Rough figures, taken from calculations and perturbed at random

With approximate HSE06, we obtain for Al on Ga's site next to In on Ga's site in beta-Ga2O3 (C2/m) a binding energy (positive if they attract) (Al_Ga(0) + In_Ga(0) → Al_Ga–In_Ga(0)) of 0.16 eV.

Calculations on a pair made of substitutional tungsten on the hafnium site and substitutional aluminum on the hafnium site in ordered Hf0.5Zr0.5O2 (Pc) (atomically ordered alloy) with approximate HSE06 (remark: the host may rearrange around Al_Hf(+1)) yield a binding energy (positive if they attract) (Fermi level at the host's own trapped hole's level) of 0.2 eV.

With approximate r2SCAN, we obtain for hafnium diffusing interstitially in 4H-SiC (q=+4) a migration barrier (within the (0 0 1) plane) of 2.46 eV.

Calculations on As on N's site next to Ca on Ga's site in wurtzite GaN (P63mc) with approximate HSE06 (remark: As_N–Ca_Ga(+4) can rearrange into a lower defect; As_N–Ca_Ga(+4) may not be converged; As_N–Ca_Ga can rearrange into a lower defect; the host may rearrange around As_N–Ca_Ga(+4)) yield a transition level above valence band (+4/+3) of 0.21 eV.

Calculations on a pair made of substitutional gallium on the zirconium site and substitutional aluminum on the zirconium site in baddeleyite (ZrO2) with approximate HSE06 (remark: the host may rearrange around Al_Zr–Ga_Zr(+2); the host may rearrange around Al_Zr(+1); the host may rearrange around Ga_Zr(+2)) yield a binding energy (positive if they attract) (Fermi level at the host's own trapped hole's level) of 1.62 eV.

Calculations on a pair made of the molybdenum vacancy and substitutional tantalum on the molybdenum site in 2H-MoS2 (P6_3/mmc) with approximate HSE06 yield a transition level above valence band (0/-1) of 0.31 eV.

Calculations on diffusion of the F_O-V_O complex in bixbyite Sc2O3 (q=+1) with approximate HSE06 (remark: At the highest saddle the closed shell isn't the lowest electronic state) yield a migration barrier (in all three dimensions) of 2.54 eV.

With approximate HSE06, we obtain for a pair made of a tellurium substitutional and a nitrogen substitutional in diamond cubic Si (Fd-3m) a binding energy (positive if they attract) (Fermi level at the conduction band's bottom) of 2.16 eV.

With approximate HSE06, we obtain for a pair made of the aluminum vacancy and substitutional yttrium on the aluminum site in alpha-Al2O3 (R-3c) (remark: Y_Al–v_Al can rearrange into a lower defect; v_Al can rearrange into a lower defect) a binding energy (positive if they attract) (Y_Al(0) + v_Al(-1) → Y_Al–v_Al(-1)) of 1.03 eV.

Calculations on aluminum diffusing interstitially in zinc-blende ZnTe (q=+1) with approximate r2SCAN yield a migration barrier (in all three dimensions) of 0.97 eV.

Calculations on a pair made of substitutional tin on the hafnium site and substitutional lanthanum on the hafnium site in monoclinic HfO2 (P2_1/c) with approximate HSE06 yield a binding energy (positive if they attract) (Fermi level at the conduction band's bottom) of -0.12 eV.

With approximate HSE06, we obtain for the carbon–vacancy pair in diamond-cubic Ge a binding energy (positive if they attract) (Fermi level at mid-gap) of -0.05 eV.

Calculations on diffusion of the Cu_Zn-V_Zn complex in zinc-blende ZnSe (q=-2, unpaired electrons: 1) with approximate r2SCAN yield a migration barrier (in all three dimensions) of 1.42 eV.

With approximate HSE06, we obtain for P on Si's site next to Sn on Si's site in α-quartz SiO2 (P3221) a binding energy (positive if they attract) (Fermi level at mid-gap) of 0.27 eV.

Calculations on a pair made of interstitial hydrogen and the lanthanum vacancy in A-La2O3 with approximate HSE06 (remark: the host may rearrange around v_La–H_i(0); the host may rearrange around v_La(-1)) yield a binding energy (positive if they attract) (v_La(-1) + H_i(+1) → v_La–H_i(0)) of 1.51 eV.

Calculations on carbon diffusing interstitially in zinc-blende GaP (q=0) with approximate r2SCAN yield a migration barrier (in all three dimensions) of 0.94 eV.

With approximate HSE06, we obtain for a pair made of interstitial hydrogen and substitutional tungsten on the indium site in bixbyite In2O3 (Ia-3) a binding energy (positive if they attract) (between neutral defects) of -0.54 eV.

Calculations on a pair made of substitutional silicon on the zinc site and substitutional fluorine on the oxygen site in B4 ZnO with approximate HSE06 yield a binding energy (positive if they attract) (between neutral defects) of -1.66 eV.

Calculations on P on Si's site next to Si on N's site in beta-Si3N4 (P63/m) with approximate HSE06 (remark: P_Si–Si_N(+2) can rearrange into a lower defect; the host may rearrange around P_Si–Si_N(+2); P_Si–Si_N can rearrange into a lower defect) yield a binding energy (positive if they attract) (Fermi level at the valence band's top) of -0.02 eV.

Calculations on Al on Mg's site next to B on Mg's site in MgO (Fm-3m) with approximate HSE06 (remark: Al_Mg–B_Mg can rearrange into a lower defect) yield a binding energy (positive if they attract) (Fermi level at mid-gap) of 0.12 eV.

With approximate HSE06, we obtain for Zn on Sn's site next to Zn on Sn's site in rutile SnO2 (P42/mnm) (remark: the host may rearrange around Zn_Sn–Zn_Sn(-2)) a transition level below conduction band (-2/-3) of 0.63 eV.

Calculations on a pair made of substitutional germanium on the aluminum site and substitutional gallium on the aluminum site in 2H-AlN with approximate HSE06 yield a binding energy (positive if they attract) (Ga_Al(0) + Ge_Al(+1) → Ga_Al–Ge_Al(+1)) of -0.19 eV.

With approximate HSE06, we obtain for lanthanum diffusing interstitially in tetragonal SnO (q=+3) (remark: In r2SCAN a form with the displaced host atom further from the guest, or the host further rearranged, lies up to 0.3 eV below the lowest compact form) a migration barrier (within the (0 0 1) plane) of 1.34 eV.

Calculations on Cl migration by the interstitial mechanism in Y2O3 (Ia-3) (bixbyite, charge -1) with approximate r2SCAN yield a migration barrier (in all three dimensions) of 1.93 eV.